Na3HSe [No. 147], temperature: 300
functional: ML-r2SCAN
directionally averaged lattice thermal conductivity κ_l at 300 K for a monoisotopic composition (Peierls–Boltzmann equation, r2SCAN): 1.5 W/m·K

Lu6Ge4O17 [No. 13], at 300 K
functional: ML-r2SCAN
monoisotopic lattice thermal conductivity: 3.2 W/m·K

Bi4OTe3IF3 [P3m1], at 300 K
functional: ML-r2SCAN
monoisotopic lattice thermal conductivity: 1.3 W/m·K

CaLa4Ti4O15 [No. 165], temperature: 300
functional: ML-r2SCAN
directionally averaged lattice thermal conductivity κ_l at 300 K for a monoisotopic composition (Peierls–Boltzmann equation, r2SCAN): 2.1 W/m·K

CdGeP2 [I-42d]
functional: ML-r2SCAN+rVV10
directionally averaged lattice thermal conductivity κ_l at 300 K for a monoisotopic composition (Peierls–Boltzmann equation, r2SCAN): 15 W/m·K

CaBiTi(PO4)3 [No. 161], at 300 K
functional: ML-r2SCAN
monoisotopic lattice thermal conductivity: 1.3 W/m·K

NdBiO3 [No. 62], at 300 K
functional: ML-r2SCAN+U
monoisotopic lattice thermal conductivity: 4 W/m·K

YZr3Ni5Sb5 [No. 1]
functional: ML-r2SCAN+rVV10
directionally averaged lattice thermal conductivity κ_l at 300 K for a monoisotopic composition (Peierls–Boltzmann equation, r2SCAN): 7 W/m·K